orthorhombic Sn9AgIn3Ca18 (C222) / ML-DFT (r2SCAN) / perceptual lightness L*: 75.9
rhombohedral Ni2CoIn7Y14 (R3m) / ML-DFT (r2SCAN) / perceptual lightness L*: 76.1
Ir2ScCu (I4/mmm) / ML-DFT (r2SCAN) / perceptual lightness L*: 79.6
Cu3Co2In3 (C2/m) / ML-DFT (r2SCAN) / perceptual lightness L*: 80.8
tetragonal AuRu4Zr5 (P4/mmm) / ML-DFT (r2SCAN) / perceptual lightness L*: 75.7
Y12Sb3TePt3S6 (Cm) / ML-r2SCAN+rVV10 / perceptual lightness L*: 61.5
SmPu3Ge6PtRh3 (P2/m) / ML-DFT (r2SCAN) / perceptual lightness L*: 75.1
ScO (R-3m) / ML-DFT (r2SCAN) / perceptual lightness L*: 70.6
orthorhombic ordered ZnSi2.5Sn2.5Au4 (Cmm2) / ML-DFT (r2SCAN) / perceptual lightness L*: 81.5
BaTi2 (P-3m1) / ML-DFT (r2SCAN) / perceptual lightness L*: 78.6
YScIrCu (F-43m) / ML-DFT (r2SCAN) / perceptual lightness L*: 70.5
orthorhombic Sc2Sr2Si2O (Amm2) / ML-DFT (r2SCAN) / perceptual lightness L*: 68.8